ZnSiAs2 (zinc silicon arsenide) (I-42d), diffusion of interstitial Zn, ion charge: 2, path: the easiest
functional: ML-HSE06 on a learned potential's paths
migration barrier: 0.31 eV

K3B2O4 (Pnnm)
functional: ML-HSE06
predicted band gap: 2.96 eV

Cs2WSe4 (Pnma)
functional: ML-r2SCAN+rVV10
mean electron effective mass: 1.28 electron masses

IrV5Te12 (Cm)
functional: ML-r2SCAN+rVV10
formation energy: -0.41 eV per atom